# Values estimated by a neural network for known or invented materials (not first-principles results)

Formula & Space group & Method & Remark & Result \\
\hline
CsSc$_6$Te$_9$(0001) slab & P-31m & ML-r²SCAN+rVV10 & - & electron work function 1.83 eV \\
Zr4ZnSi & P4/mcc & ML-DFT-r2SCAN & - & bulk modulus K 115 GPa \\
HfWO5 & P-1 & ML-DFT-r2SCAN & - & m$_h$* 2.91 mₑ \\
In$_{0.25}$Al$_{0.625}$Ga$_{0.125}$As–AlAsP (P content 75%) heterointerface, strained to GaP (001) & - & ML-HSE06+SOC & this method failed a lab check & hole barrier from In$_{0.25}$Al$_{0.625}$Ga$_{0.125}$As into AlAs$_{0.25}$P$_{0.75}$ 0.83 eV \\